Q: What does ML-r²SCAN, of the electrons alone, at long wavelengths give for HgGa2O4 (space group I-4)?
A: The Δn is 0.045.

Q: What does ML-r²SCAN+rVV10 give for Sr2SeS (space group R-3m) (300 K)?
A: The wavenumber below which vibrational modes carry 90% of the heat current is 124 cm⁻¹.

Task: estimate the ML-DFT (r2SCAN) result for Co2Ni (space group P63/mcm).
Answer: R at λ = 550 nm 66.7 %

Task: estimate the ML-DFT (r2SCAN) result for Hf7Ta8NbZn8 (space group P3m1).
Answer: largest principal plasma frequency 2.88 eV